Learned estimates of DFT results (not simulated directly)

At the ML-hybrid DFT (HSE06) level, K12AlAgAs8O22 (Cc) shows an ion-clamped dielectric constant of 2.65.
According to ML-hybrid DFT (HSE06), LaZn2Bi2BrO6 (I222) has an ion-clamped dielectric constant of 4.68.